These calculated values have been blurred a little, so none is exact

HfZrO4 (Pc), complex of an Al atom occupying a Hf site and a C atom occupying an O site, an ordered alloy | approximate HSE06 (remark: the host may rearrange around C_O(+4)) | reaction energy gain for Al_Hf(-1) + C_O(+4) → Al_Hf–C_O(+3): 2.95 eV
tetragonal SrTiO3, Mg_Ti-H_i complex | approximate HSE06 (remark: sensitive to the host's soft mode; the perfect host can distort, which the reference lacks; the host may rearrange around Mg_Ti–H_i(+1); the host may rearrange around Mg_Ti(0)) | reaction energy gain for Mg_Ti(0) + H_i(+1) → Mg_Ti–H_i(+1): -0.01 eV
cubic Y2O3, Ge_Y-V_O pair | approximate HSE06 (remark: some electrons of Ge_Y(-3) may be the host's own) | reaction energy gain for Ge_Y(-3) + v_O(0) → Ge_Y–v_O(-3): 1.97 eV
zinc-blende GaAs (F-43m), nearest-neighbour configuration of an empty Ga lattice site and substitutional Mg on the Ga site | approximate HSE06 (remark: Mg_Ga–v_Ga can rearrange into a lower defect; v_Ga can rearrange into a lower defect) | binding energy for Mg_Ga(-1) + v_Ga(-1) → Mg_Ga–v_Ga(-2): 0.28 eV
bixbyite In2O3, N on the O site next to a H atom at an interstitial site | approximate HSE06 | binding energy of the +3 complex: -0.09 eV
β-Ga2O3, Li replacing a Ga atom next to Sn at a Ga site | approximate HSE06 | association energy for Li_Ga(0) + Sn_Ga(+1) → Li_Ga–Sn_Ga(+1): 0.56 eV
c-BN, single B vacancy directly beside Si on the B sublattice | approximate HSE06 | stabilization energy of the pair in Si_B(+1) + v_B(0) → Si_B–v_B(+1): 0.38 eV
wurtzite ZnO (P63mc), Sn-on-Zn substitution immediately neighbouring the Mg-on-Zn substitution | approximate HSE06 | binding energy associated with Mg_Zn(0) + Sn_Zn(+1) → Mg_Zn–Sn_Zn(+1): -0.04 eV
beta-Si3N4, B_Si-Si_N pair | approximate HSE06 (remark: B_Si–Si_N can rearrange into a lower defect) | stabilization energy of the pair in B_Si(0) + Si_N(+1) → B_Si–Si_N(+1): 2.77 eV
diamond cubic Si (Fd-3m), Zn occupying one Si site next to S substituting for Si | approximate HSE06 | neutral complex dissociation energy: 2.93 eV
monoclinic HfO2 (P21/c), F at an interstitial site next to substitutional Y on the Hf site | approximate HSE06 (remark: Y_Hf–F_i can rearrange into a lower defect; F_i can rearrange into a lower defect) | pair binding energy at total charge -2: -0.03 eV
4H-SiC, single C vacancy adjacent to a single Si atom replacing C | approximate HSE06 (remark: Si_C–v_C can rearrange into a lower defect) | binding energy (positive if they attract) (between neutral defects): 1.91 eV
anatase TiO2, F on O's site next to Y on Ti's site | approximate HSE06 | association energy for F_O(+1) + Y_Ti(0) → F_O–Y_Ti(+1): 0.32 eV
diamond, first-neighbour pair formed by S substituting for C and one S atom in place of a host C atom | approximate HSE06 | charge-conserving binding energy for S_C(0) + S_C(0) → S_C–S_C(0): 2.05 eV
wurtzite AlN, complex of Ca replacing an Al atom and an Y atom occupying an Al site | approximate HSE06 | binding energy in the neutral charge state: 0.35 eV
germanium, single P atom replacing Ge and Sn on the Ge sublattice on neighbouring sites | approximate HSE06 | binding energy (positive if they attract) (P_Ge(+1) + Sn_Ge(0) → P_Ge–Sn_Ge(+1)): -0.36 eV
α-quartz SiO2 (P3221), F on O's site next to a vacancy of Si | approximate HSE06 | binding energy (attraction positive) for F_O(+1) + v_Si(-1) → F_O–v_Si(0): 4.66 eV
monoclinic ZrO2, Ta-on-Zr substitution immediately neighbouring the Ge_Zr substitutional defect | approximate HSE06 (remark: some electrons of Ge_Zr–Ta_Zr(-2) may be the host's own) | complex binding energy for total charge -2: 0.28 eV
cubic CaF2, sodium in place of one calcium atom next to interstitial hydrogen | approximate HSE06 | binding energy with pair and constituents neutral: 5.82 eV
hexagonal La2O3 (P-3m1), nearest-neighbour pair of N on the O sublattice and the O monovacancy | approximate HSE06 (remark: N_O–v_O(+6) has rearranged away from the named sites; N_O–v_O(+6) may not be converged; N_O(+4) may not be converged; a level of N_O–v_O may be missing) | binding energy for N_O(+4) + v_O(+2) → N_O–v_O(+6): -0.61 eV
HfSiO4 (I41/amd), nearest-neighbour configuration of H at an interstitial site and the V_Hf defect | approximate HSE06 (remark: the host may rearrange around v_Hf–H_i(+2); the host may rearrange around v_Hf(+1)) | energy gain upon v_Hf(+1) + H_i(+1) → v_Hf–H_i(+2): 1.57 eV
rhombohedral LaAlO3, Si_Al-V_O pair | approximate HSE06 | binding energy (positive if they attract) (between neutral defects): -0.57 eV
theta-Al2O3, substitutional Ga on the Al sublattice next to Mg substituting for Al | approximate HSE06 | energy lowering upon pairing, Ga_Al(0) + Mg_Al(0) → Ga_Al–Mg_Al(0): -0.13 eV
orthorhombic Si2N2O, nearest-neighbour configuration of a single O atom replacing N and a vacancy on the Si sublattice | approximate HSE06 (remark: O_N–v_Si can rearrange into a lower defect; v_Si can rearrange into a lower defect) | binding energy of the pair in charge state 0: 3.2 eV